Estimated by a model fitted to DFT

crystal & method & remark & work of separation [J/m²] \\
\hline
bcc Ta(100)/MAX-phase Zr$_{2}$InN(0001) & ML-estimated r2SCAN+rVV10 & - & 3.56 \\
Cmcm NbB(010) on Fm-3m K2O(111) & ML-estimated r2SCAN+rVV10 & this method failed a lab check: work of separation & 0.36 \\
bcc Na(100)/cubic Ca(100) & ML-estimated r2SCAN+rVV10 & - & 0.57 \\
Pm-3m RuAl(111) on Fm-3m CoSi2(111) & ML-estimated r2SCAN+rVV10 & - & 4.72 \\
rutile IrO$_{2}$(101)/monoclinic Nb$_{2}$Se(001) & ML-estimated r2SCAN+rVV10 & - & 2.3 \\
cubic Co$_{2}$MnGa(111)/fcc Au(111) & ML-estimated r2SCAN+rVV10 & - & 3.22 \\
tetragonal TaO$_{2}$(100)/trigonal GaPO$_{4}$(10$\bar{1}$0) & ML-estimated r2SCAN+rVV10 & this method failed a lab check: work of separation & 1.37 \\
P4/mmm TaRu(110) on Fddd InOF(011) & ML-estimated r2SCAN+rVV10 & this method failed a lab check: work of separation & 2.85 \\